# Learned estimates of DFT results for real and hypothetical materials

[ML-HSE06] C18H20MnN4Cl8 (P-1, #2): predicted band gap = 3.07 eV
[ML-HSE06] ZrHSeI (R3m, #160): predicted band gap = 2.24 eV
[ML-GW (G₀W₀@r2SCAN)] Cd2Sr8Ba2Si7O26 (P-4b2, #117): predicted band gap = 6.52 eV
[ML-DD-r2SCANH with spin-orbit coupling] Zn2Mg2SrO5 (I4, #79): predicted band gap = 5.10 eV
[ML-HSE06] MnRb4Br7 (C2/m, #12): predicted band gap = 1.09 eV
[ML-HSE06] C5H9PO5Rh (P-1, #2): predicted band gap = 3.56 eV
[ML-DD-RSH-CAM with spin-orbit coupling] CuAsS3 (R-3): predicted band gap = 1.27 eV
[ML-GW (G₀W₀@r2SCAN)] ordered Mg0.25Zn0.75O (P3m1, #156): predicted band gap = 3.41 eV
[ML-HSE06] NbTaLa2O4 (Pmma, #51): predicted band gap = 0.00 eV
[ML-HSE06] CrMgSm3S7 (P-1, #2) (remark: 4f levels left out): predicted band gap = 2.11 eV
[ML-HSE06] Li6Si2O7 (P-421m, #113): predicted band gap = 6.78 eV
[ML-HSE06] IrScLiP (F-43m, #216): predicted band gap = 0.68 eV
[ML-HSE06] CaAcO3·5H2O (P-1): predicted band gap = 5.62 eV
[ML-GW (G₀W₀@HSE06)] RePt3Cs2Br6Cl6 (C2/m, #12): predicted band gap = 2.87 eV
[ML-HSE06] Mn2KFrO8 (Ama2, #40): predicted band gap = 3.18 eV
[ML-HSE06] Nb2SKrOF20 (Fmm2, #42): predicted band gap = 4.55 eV